Calculated results with some random noise added

compound & space group & case & functional & remark & result \\
\hline
hexagonal La2O3 & - & Zr_La-V_O complex & approximate HSE06 & - & location of ε(+3/+2) above the valence band edge 4.06 eV \\
crystalline InGaZnO4, with Ga and Zn ordered in rows & - & nearest-neighbour pair of the Al-on-Zn substitution and the In monovacancy & approximate HSE06 & Al_Zn–v_In can rearrange into a lower defect & binding energy (positive if they attract) (Fermi level at the conduction band's bottom) 1.24 eV \\
diamond cubic Si & Fd-3m & In_Si substitutional defect directly beside substitutional Ge on the Si site & approximate HSE06 & Ge_Si–In_Si(+1) may not be converged; Ge_Si–In_Si(0) may not be converged; at or just beyond a band edge in HSE06 & distance of the +1/0 level below the conduction band 0.97 eV \\
molybdenite (MoS2) & P63/mmc & F_S-Se_S complex & approximate HSE06 & F_S–Se_S(0) has its parts in two layers & binding energy (positive if they attract) (between neutral defects) 0.12 eV \\
monoclinic HfO2 & P21/c & La at a site normally held by Hf immediately neighbouring a single H interstitial & approximate HSE06 & the host may rearrange around La_Hf–H_i(+2) & transition level above valence band (+2/+1) 0.01 eV \\
α-Al2O3 & - & single C atom replacing Al and substitutional F on the O site side by side & approximate HSE06 & C_Al–F_O can rearrange into a lower defect & binding energy for C_Al(+1) + F_O(+1) → C_Al–F_O(+2) 0.13 eV \\
zinc-blende GaP & F-43m & Zn on Ga's site next to Zn on Ga's site & approximate HSE06 & - & energy lowering upon pairing, Zn_Ga(-1) + Zn_Ga(-1) + h⁺ → Zn_Ga–Zn_Ga(-1) 0.46 eV \\
cubic BAs & F-43m & C_As-Si_B complex & approximate HSE06 & - & pair binding energy for a Fermi level at the valence band's top 1.68 eV \\